Estimates, from a fitted model

For each compound: ML-estimated average atomic volume [Å³]; ML-estimated Young's modulus [gigapascals]; ML-estimated bulk modulus K [GPa]
LaAu₂(TeO₄)₄ | 14.64 86 63
AuCuP₂Cl₄ | 23.4 25.6 22
Ca2Mg(BO3)2 (C2/m) | 10.56 150 110
RbSmW₂O₈ | 13.98 99 100
BiBrO₆F₆ | 15.43 21.4 14
Rb₂CdRu(CN)₆ | 19.22 33.2 31
Tb₃Y₅O₁₂ | 15.02 176 150
NiCdH₄N₄O₁₀ | 11.05 31.4 26